Estimates for ideal, clean interfaces

estimated r2SCAN+rVV10 predicts that hexagonal Hf(0001)/tetragonal PdHg(110) has a work of separation W_sep of 3.57 J/m^2.
estimated r2SCAN+rVV10 gives orthorhombic Ru2Si(010)/orthorhombic CaPtO3(110) (remark: this method failed a lab check: work of separation) a work of separation W_sep of 3.46 J/m^2.
estimated r2SCAN+rVV10 gives cubic ScS(100)/cubic HoS(100) a work of separation W_sep of 1.72 J/m^2.
estimated r2SCAN+rVV10 gives hexagonal Nb2AlC(10-10)/orthorhombic CaSO4(100) (remark: this method failed a lab check: work of separation) a work of separation W_sep of 0.49 J/m^2.
estimated r2SCAN+rVV10 gives rhombohedral LiCoO2(0001)/cubic Rb2O(111) a work of separation W_sep of 1.11 J/m^2.
estimated r2SCAN+rVV10 gives cubic NiSi2(110)/hexagonal Ti2AlC(0001) a work of separation W_sep of 4.34 J/m^2.
estimated r2SCAN+rVV10 gives a film of Sr(111) on NbN(001) (remark: this method has passed no lab check, and failed one on pairs that react) a work of separation W_sep of 1.19 J/m^2.
estimated r2SCAN+rVV10 gives hexagonal Zr(0001)/monoclinic ScAl3N4(010) [wurtzite (11-20)] (remark: this method failed a lab check: work of separation) a work of separation W_sep of 2.59 J/m^2.
estimated r2SCAN+rVV10 predicts that Pnma NiGe(011) on R-3m Y2C(10-14) has a work of separation W_sep of 2.29 J/m^2.
estimated r2SCAN+rVV10 predicts that rhombohedral Pt2Te3(0001)/cubic PrCd(100) has a work of separation W_sep of 1.77 J/m^2.
estimated r2SCAN+rVV10 predicts that tetragonal FePd(101)/tetragonal IrO2(110) has a work of separation W_sep of 2.81 J/m^2.
estimated r2SCAN+rVV10 predicts that P63/mmc Re(0001) on P63/mmc Co(10-10) has a work of separation W_sep of 4.72 J/m^2.